Within ML-r²SCAN, the (2-1-12) surface of RbMnIO6 in P312 is found to have a surface energy σ of 0.7 J m⁻².